Surrogate-model predictions

{"formula": "R32 Ni3Se2(01-12) on P-6m2 NbN(10-10)", "xc": "ML-estimated r2SCAN+rVV10", "ideal work of separation (W_sep) [J m⁻²]": 0.5}
{"formula": "cubic ScSe (100) on top of kesterite-type Cu2ZnSnS4 (100)", "xc": "ML-estimated r2SCAN+rVV10", "remark": "this method failed a lab check: work of separation", "ideal work of separation (W_sep) [J m⁻²]": 1.3}
{"formula": "tetragonal Zr5Te4 (110) on top of orthorhombic KO (110)", "xc": "ML-estimated r2SCAN+rVV10", "remark": "this method failed a lab check: work of separation", "ideal work of separation (W_sep) [J m⁻²]": 0.7}
{"formula": "hexagonal NbSe2 (0001) on top of monoclinic Nb2Se (100)", "xc": "ML-estimated r2SCAN+rVV10", "ideal work of separation (W_sep) [J m⁻²]": 1.3}
{"formula": "hexagonal PtSn (10-10) on top of α-Ti3SiC2 (0001)", "xc": "ML-estimated r2SCAN+rVV10", "ideal work of separation (W_sep) [J m⁻²]": 3.5}
{"formula": "cubic Ti2C (110) on top of orthorhombic KAuO2 (010)", "xc": "ML-estimated r2SCAN+rVV10", "remark": "this method failed a lab check: work of separation", "ideal work of separation (W_sep) [J m⁻²]": 1.7}
{"formula": "tetragonal FePt (101) on top of tetragonal VNi3 (101)", "xc": "ML-estimated r2SCAN+rVV10", "ideal work of separation (W_sep) [J m⁻²]": 4.8}
{"formula": "ZrO2 (111) (baddeleyite type) covered by CuZn (110)", "xc": "ML-estimated r2SCAN+rVV10", "remark": "this method failed a lab check: a work of adhesion's change between two substrates", "separation work [J m⁻²]": 0.9}
{"formula": "P6/mmm TiB2(10-11) on R-3 CaMgC2O6(21-34)", "xc": "ML-estimated r2SCAN+rVV10", "remark": "this method failed a lab check: work of separation", "ideal work of separation (W_sep) [J m⁻²]": 0.8}
{"formula": "Cmc21 WP2(010) on Pmn21 Cu2MgSiS4(010)", "xc": "ML-estimated r2SCAN+rVV10", "remark": "this method failed a lab check: work of separation", "ideal work of separation (W_sep) [J m⁻²]": 0.4}
{"formula": "α-Al (110) on top of rhombohedral Bi4Se3 (0001)", "xc": "ML-estimated r2SCAN+rVV10", "ideal work of separation (W_sep) [J m⁻²]": 0.6}
{"formula": "trigonal Ag2F (10-10) on top of monoclinic CaGa4O7 (100)", "xc": "ML-estimated r2SCAN+rVV10", "remark": "this method failed a lab check: work of separation", "ideal work of separation (W_sep) [J m⁻²]": 1.3}
{"formula": "antifluorite Ir2P (100) on top of tetragonal BaMoO4 (001)", "xc": "ML-estimated r2SCAN+rVV10", "remark": "this method failed a lab check: work of separation", "ideal work of separation (W_sep) [J m⁻²]": 1.1}
{"formula": "Fd-3m NdPt2(110) on Fm-3m YB12(100)", "xc": "ML-estimated r2SCAN+rVV10", "ideal work of separation (W_sep) [J m⁻²]": 3.4}
{"formula": "wolframite-type InTaO4 (−111) covered by Rh (001)", "xc": "ML-estimated r2SCAN+rVV10", "remark": "this method failed a lab check: a work of adhesion's change between two substrates", "separation work [J m⁻²]": 1.6}
{"formula": "Fddd TiSi2(001) on P63/mmc NbSe2(0001)", "xc": "ML-estimated r2SCAN+rVV10", "ideal work of separation (W_sep) [J m⁻²]": 1.2}
{"formula": "R-3m Ti8C5(0001) on P-3m1 Ta2C(0001)", "xc": "ML-estimated r2SCAN+rVV10", "ideal work of separation (W_sep) [J m⁻²]": 6.2}
{"formula": "P63/mmc Dy(10-10) on Pm-3m LaCd(110)", "xc": "ML-estimated r2SCAN+rVV10", "ideal work of separation (W_sep) [J m⁻²]": 1.8}
{"formula": "hexagonal NbSi2 (10-10) on top of tetragonal Zr5Te4 (100)", "xc": "ML-estimated r2SCAN+rVV10", "ideal work of separation (W_sep) [J m⁻²]": 1.2}
{"formula": "P63/mmc Zr2N2S(0001) on R-3m Bi2Se3(0001)", "xc": "ML-estimated r2SCAN+rVV10", "ideal work of separation (W_sep) [J m⁻²]": 0.3}
{"formula": "cubic YH2 (111) on top of orthorhombic ZnCl2 (100)", "xc": "ML-estimated r2SCAN+rVV10", "remark": "this method failed a lab check: work of separation", "ideal work of separation (W_sep) [J m⁻²]": 1.3}
{"formula": "cubic Co2MnSi (110) on top of orthorhombic Nb2B3 (010)", "xc": "ML-estimated r2SCAN+rVV10", "ideal work of separation (W_sep) [J m⁻²]": 4.1}
{"formula": "hexagonal MoP (10-11) on top of orthorhombic BaPdS2 (110)", "xc": "ML-estimated r2SCAN+rVV10", "remark": "this method failed a lab check: work of separation", "ideal work of separation (W_sep) [J m⁻²]": 1.7}
{"formula": "Pm-3m CsBr(100) on Pm-3m SrZrO3(110)", "xc": "ML-estimated r2SCAN+rVV10", "ideal work of separation (W_sep) [J m⁻²]": 0.6}